formula	method	remark	effective work function (EWF) [eV]
Mg3Hf in contact with a-ZrO2	ML-r2SCAN meta-GGA	a learned potential made the glass; this method failed a lab check	3.52
RhSn in contact with a-SiO2	ML-r2SCAN meta-GGA	a learned potential made the glass; this method failed a lab check	4.34
MoRu in contact with a-ZrO2, with 4.5 interfacial O atoms per nm²	ML-r2SCAN meta-GGA	a learned potential made the glass; this method failed a lab check	4.49
Pt3Bi in contact with a-Al2O3, with 7 interfacial O atoms per nm²	ML-r2SCAN meta-GGA	a learned potential made the glass; this method failed a lab check	5.77
Ba3Sr in contact with a-HfSiO4	ML-r2SCAN meta-GGA	a learned potential made the glass; this method failed a lab check	3.62
largely disordered Au3Rh in contact with a-HfO2	ML-r2SCAN meta-GGA	a learned potential made the glass; this method failed a lab check	5.11
Ca3Ti on amorphous Al2O3	ML-r2SCAN meta-GGA	a learned potential made the glass; this method failed a lab check	3.29
Sn on amorphous ZrO2 with 7 O/nm² between them	ML-r2SCAN meta-GGA	a learned potential made the glass; this method failed a lab check	4.65